Estimated by a model fitted to DFT

hexagonal SrAg5(10-10) grown on tetragonal SnO2(101)
functional: ML-estimated r2SCAN+rVV10
remark: this method failed a lab check: work of separation
work of interfacial separation: 2.43 J m-2

tetragonal Gd2BiO2(001) grown on cubic Li(110)
functional: ML-estimated r2SCAN+rVV10
work of interfacial separation: 1.76 J m-2

P4/mmm BaNb7O9(001) on Fm-3m Li2S(111)
functional: ML-estimated r2SCAN+rVV10
remark: this method failed a lab check: work of separation
work of interfacial separation: 0.72 J m-2

cubic MgAg(100) grown on cubic RhSi(100)
functional: ML-estimated r2SCAN+rVV10
work of interfacial separation: 2.52 J m-2

Fm-3m ScAs(100) on Pbam Ru5Si3(010)
functional: ML-estimated r2SCAN+rVV10
work of interfacial separation: 2.5 J m-2

monoclinic Ir4Si5(001) grown on tetragonal Mn2Au(001)
functional: ML-estimated r2SCAN+rVV10
work of interfacial separation: 3.54 J m-2

tetragonal TiGa3(112) grown on trigonal CaSb2O6(10-12)
functional: ML-estimated r2SCAN+rVV10
remark: this method failed a lab check: work of separation
work of interfacial separation: 1.92 J m-2

cubic BAs(111)B grown on trigonal MgAl2C2(0001)
functional: ML-estimated r2SCAN+rVV10
work of interfacial separation: 2.42 J m-2

cubic RuAl(110) grown on cubic FeSi(110)
functional: ML-estimated r2SCAN+rVV10
remark: this method failed a lab check: work of separation
work of interfacial separation: 4.73 J m-2

cubic ScAs(100) grown on monoclinic Ni3Sn4(100)
functional: ML-estimated r2SCAN+rVV10
work of interfacial separation: 1.98 J m-2

tetragonal TaNi2(112) grown on tetragonal FePt(001)
functional: ML-estimated r2SCAN+rVV10
work of interfacial separation: 5.06 J m-2

cubic FeNi3(100) grown on triclinic HfZrO4(001) [baddeleyite (001)]
functional: ML-estimated r2SCAN+rVV10
remark: this method failed a lab check: work of separation
work of interfacial separation: 2.41 J m-2

tetragonal TaAs(001) grown on tetragonal TaNi2(001)
functional: ML-estimated r2SCAN+rVV10
work of interfacial separation: 4.34 J m-2

F-43m YPtSb(110) on P-4m2 CdZnTe2(100) [zincblende (110)]
functional: ML-estimated r2SCAN+rVV10
work of interfacial separation: 1.31 J m-2

Be(0001) on andalusite-structured Al2SiO5(101)
functional: ML-estimated r2SCAN+rVV10
remark: this method failed a lab check: a work of adhesion's change between two substrates
work of separation (WoS): 1.04 J m-2

cubic RuAl(111) grown on cubic Ag(110)
functional: ML-estimated r2SCAN+rVV10
work of interfacial separation: 2.69 J m-2